Neural-network predictions (not simulated directly):

At the ML-PBEsol level, SmNb4C4 (I4/m) shows a room-temperature resistivity of 31.5 μΩ·cm.